Approximate values from a learned model for possibly hypothetical materials (not first-principles results)

Q: What does ML-r²SCAN, quasi-harmonic to first order give for PdRe2O8 (space group #81)?
A: The direction-averaged linear expansion coefficient α_L(300 K) computed with the r2SCAN functional is 15 ppm/°C.

Q: What does ML-r²SCAN+rVV10 give for Ba3Te4 (space group #220)?
A: The direction-averaged coefficient of linear thermal expansion (CLTE) at room temperature is 19 ppm/°C.